Estimated by a model fitted to DFT

Within ML-estimated r²SCAN+rVV10, the Ta₅Si₃(101)/AgScO₂(0001) interface (remark: this method failed a lab check: work of separation) is found to have a work of separation W_sep of 3.3 J m⁻².
Within ML-estimated r²SCAN+rVV10, P63mc MoN(10-10) on Cmcm YGe3(021) is found to have a work of separation W_sep of 2.5 J m⁻².
the LaNbO₄(010)/RbTmS₂(101̄4) interface was studied in ML-estimated r²SCAN+rVV10, where its work of separation W_sep equals 0.6 J m⁻².
the Ba₃SnO(110)/SrCN₂(011̄2) interface was studied in ML-estimated r²SCAN+rVV10 (remark: this method failed a lab check: work of separation), where its work of separation W_sep equals 0.6 J m⁻².
the Mo(110)/Ti₆O(0001) interface was studied in ML-estimated r²SCAN+rVV10, where its work of separation W_sep equals 5.6 J m⁻².
Within ML-estimated r²SCAN+rVV10, the ScRh₃(100)/Sc₅Ge₃(101̄0) interface is found to have a work of separation W_sep of 4.7 J m⁻².
Within ML-estimated r²SCAN+rVV10, Cmcm YGe(001) on Fm-3m Ir(100) is found to have a work of separation W_sep of 4.1 J m⁻².
the TaB₂(101̄2)/SnSe(100) (Pnma) interface was studied in ML-estimated r²SCAN+rVV10 (remark: this method failed a lab check: work of separation), where its work of separation W_sep equals 1.7 J m⁻².